In place of calculations or measurements, all entries below give a machine-learned model's estimate of what the named method would yield. Some random noise has been added.

The estimated r2SCAN data give the minimum segregation energy (interface minus semiconductor interior, at the most favourable site) for the Bi_Si substitutional defect located at the Si(111)/Zr5Ge3 (Mn5Si3 type) boundary (remark: an idealized interface) as -1.1 eV.
System: an interstitial Zn atom attached to a cluster of four Al substituted next to a vacancy in germanium (remark: all defects neutral); functional: estimated HSE06; incremental interstitial binding energy: 2.31 eV.
In estimated HSE06, the neutral binding energy (referenced to the two isolated neutral defects, positive if pairing is favoured) associated with one Zr atom in an interstitial position in the first coordination shell of the Na_Ga substitutional defect in wurtzite GaN is 6.88 eV.
Method: estimated HSE06; property: neutral-pair binding energy (positive when the pair is more stable than its separate neutral parts); structure: a vacancy left by a missing N atom next to one vanadium atom in an interstitial position in wurtzite AlN; value: 3.0 eV.
Modelling the defect in silicon made by adding S at an interstitial site to the dopant-decorated vacancy In3V with estimated HSE06, one finds that the trapping energy (energy released when the neutral cluster binds one more neutral interstitial) is 4.7 eV.
Entry for a single Ni interstitial at the interface between Ru and SiGe(001) (remark: an idealized interface): estimated r2SCAN dopant segregation energy (positive if the dopant prefers the semiconductor interior to every interface site) = -1.6 eV.
Estimated r2SCAN segregation energy (energy change on moving the dopant from inside the semiconductor to its most stable interface site) for Ru at an interstitial site located at the Si(001)/Ti2In5 (relaxed from COD 7222709) boundary (remark: an idealized interface): -2.3 eV.
In the estimated HSE06 description of one Ag atom in place of a host Ge atom immediately neighbouring a single Al interstitial in germanium, the binding energy (cost of moving the two defects far apart, all species neutral) is about 2.71 eV.
The estimated r2SCAN value of the work of separation for the TiN(001)/B-ended MgB2(0001) (aluminium diboride structure) junction incorporating F at 9.2 atoms per nm² (remark: not checked against measurements) is 0.61 J/m2.
For one Sb atom in place of a host S atom paired with an added H atom on top of the layer at nearest-neighbour distance in monolayer WS2, the pair binding energy (energy of the isolated neutral defects minus that of the neutral pair) expected from estimated HSE06 is 1.47 eV.
In the case of Cr(110) deposited over 7.4 F atoms per square nanometre on rutile-type TiO2(100) (remark: not checked against measurements), the interfacial work of separation (both surfaces relaxed, impurity retained by the one that binds it more strongly) from estimated r2SCAN is 1.4 J/m2.
Estimated r2SCAN puts the interfacial segregation energy for a single Na interstitial at the Si(110) face beneath a layer of ZrVSi (remark: an idealized interface) at -0.4 eV.
Estimated HSE06 | a dopant-vacancy complex of composition As2SiV in germanium (remark: all defects neutral) | cumulative binding energy | 2.99 eV
For the first-neighbour pair formed by a single Ru interstitial and the Ta_i defect in germanium, the binding energy (cost of moving the two defects far apart, all species neutral) expected from estimated HSE06 is 1.6 eV.
For the work of separation of Cu(001)/B-ended TiB2(0001) (aluminium diboride structure) with an amount of Zr equivalent to 3/4 ML between film and substrate (remark: this method has passed no lab check, and failed one on pairs that react), estimated r2SCAN+rVV10 yields 4.42 J/m2.
